Estimated by a model fitted to DFT

formula; theory; remark; W_sep [J m-2]
orthorhombic Cu2SnTe3(121)/wurtzite-derived Zn2PN3(100); surrogate r2SCAN+rVV10; this method failed a lab check: work of separation; 0.69
fcc aluminum(110)/rhombohedral PdCoO2(01-12); surrogate r2SCAN+rVV10; -; 2.6
half-Heusler YNiSb(110)/cubic SiGe(110); surrogate r2SCAN+rVV10; -; 2.1
hexagonal NbAu2(10-10)/orthorhombic palladium monogermanide (011); surrogate r2SCAN+rVV10; -; 3.39